ML-r²SCAN predicts that the (110) surface of orthorhombic V<sub>4</sub>Ru<sub>11</sub> (Pnma) has a specific surface energy of 2.83 J/m2.

an ML model of a learned potential gives amorphous Se41Si6S53 a dens. of 2.79 g cm⁻³.

ML-DD-RSH-CAM predicts that La on Mg's site in Mg2CdSe3 (Cc) (remark: further charges may be stable) has a (0/+1) level relative to the valence band maximum of 3.48 eV.

an ML model of the study of adsorption in HSE06+D4 (starting from r2SCAN's structures) gives the (110) surface of orthorhombic Ca<sub>3</sub>Nb<sub>16</sub>O<sub>23</sub> (Cmmm) a ΔE<sub>ads</sub>(OH) at the HSE06-D4 level of -1.66 eV.

ML-r²SCAN gives cubic Na<sub>10</sub>SrC<sub>12</sub> (I-43m) (at 300 K) a lattice thermal conductivity without isotope scattering of 1.86 W/m·K.

ML-r²SCAN gives orthorhombic AlAm<sub>3</sub>O<sub>6</sub> (Cmc2<sub>1</sub>) an average electron effective mass of 17.6 mₑ.

ML-r2SCAN+rVV10 predicts that the (0001) surface of trigonal La<sub>4</sub>SbAsIr<sub>9</sub> (P-31m) has an electron work function of 3.15 eV.

ML-r2SCAN+U+rVV10 gives BeFe2Cl8 (C2/c) a predicted band gap E<sub>g</sub> of 2.44 eV.

ML-r2SCAN+rVV10 with HSE06 band edges gives a Ru (10-10) contact to single-layer Sb<sub>2</sub>Te<sub>3</sub> (remark: this method failed a lab check) a Schottky barrier Φ<sub>n</sub> of -0.13 eV.

ML-r2SCAN+rVV10 predicts that Ba (110) bonded to TaN-terminated ε-TaN-type TaN (11−21) (remark: this method failed a lab check) has a work of separation (WoS) of 1.68 J/m2.

ML-r²SCAN predicts that cubic CaLaZnSn (F-43m) has an intraband plasma frequency of 3.86 eV.

ML-r2SCAN+rVV10 with HSE06 band edges gives monolayer BiOBr on TiC(100) (remark: this method failed a lab check) a Schottky barrier Φ<sub>n</sub> of -0.20 eV.

ML-r2SCAN with HSE06's shift gives amorphous 92.5ZrO<sub>2</sub>-7.5La<sub>2</sub>O<sub>3</sub> (mol%) (remark: a learned potential made the glass; this method failed a lab check) a predicted optical gap E<sub>opt</sub> from Tauc extrapolation of 5.14 eV.

ML-r²SCAN gives the (001) surface of orthorhombic YMgAlB<sub>6</sub> (Pmma) an electron work function of 3.57 eV.

ML-RPBE predicts that the (101) surface of orthorhombic HfPtSn (Pnma) has a RPBE-calculated carbon adsorption energy ΔE_C* of 2.17 eV.

ML-r2SCAN+rVV10 gives trigonal SrCa<sub>2</sub>As<sub>2</sub> (P-3m1) a bulk modulus B of 41.5 GPa.

ML-r²SCAN predicts that a CuZn contact to ZnS (001) has an interfacial energy of 1.02 J/m2.

ML-r2SCAN+U gives monoclinic Y<sub>2</sub>CuTiO<sub>6</sub> (P2<sub>1</sub>/c) (at 300 K) a lattice thermal conductivity without isotope scattering of 4.1 W/m·K.

ML-HSE06 predicts that the (110) surface of orthorhombic BaCaSi (Pnma) (from the bulk band edges) has an IP of 2.60 eV.

ML-r²SCAN predicts that Ti2Te3 (P21/m) has a predicted band gap E<sub>g</sub> of 0.00 eV.

ML-r2SCAN with HSE06 band edges predicts that Si incorporated on the As sublattice in tetragonal MgAs<sub>4</sub> (P4<sub>1</sub>2<sub>1</sub>2) (in the growth that favours it most) (remark: further charges may be stable) has a formation energy (E<sub>F</sub> = E<sub>g</sub>/2) of 0.75 eV.

ML-HSE06 with spin–orbit coupling predicts that AlAs0.625P0.375/In0.1875Ga0.8125As on GaAs(110) (remark: this method failed a lab check) has a valence-band offset (AlAs<sub>0.625</sub>P<sub>0.375</sub> minus In<sub>0.1875</sub>Ga<sub>0.8125</sub>As) of -0.81 eV.

ML-r²SCAN predicts that CaCu4Au (P-6m2) has a bulk resistivity at room temperature of 7.3 μΩ cm.

ML-r2SCAN+rVV10 and HSE06 gives orthorhombic Ba<sub>3</sub>Zr<sub>2</sub>S<sub>7</sub> (Cmcm) an ε<sub>s</sub> of 46.9.